Estimates, from a fitted model

# ML-estimated thermal conductivity [W/(cm K)]; ML-estimated enthalpy of formation [eV/at.]; ML-estimated atomic volume Ω [Å³ per atom]; ML-estimated shear modulus [GPa]
Fe3GdO10Sr4 | 0.0278 -2.70 13.82 53
Bi2CdSe4 (#227) | 0.0079 -0.42 28.2 16.8
O12Sc5Y3 | 0.063 -3.95 12.38 88
CaGeN2 | 0.134 -0.84 13.22 64
Cd2Si | 0.074 0.02 21.9 33.3
Ir2AlGe | 0.175 -0.60 13.86 81
BaS2O5 | 0.0179 -2.03 16.04 13.4
Zn0.94Mg0.06Se | 0.068 -0.90 22.9 27.3
Ge3As2 | 0.067 -0.05 21.4 35.9
AsCuF7 (#74) | 0.0237 -2.09 14.14 10.9
BSe | 0.80 -0.39 16.40 36.2
Bi2Ca2Eu | 0.0239 -1.08 34.9 22.0
NaAgS | 0.0092 -0.70 20.1 19.8
Ti0.9In0.1 | 0.057 -0.10 17.89 49.2
BiS3Sb | 0.0079 -0.31 24.6 18.0
Br2Cd3O2 | 0.0182 -1.25 19.82 18.3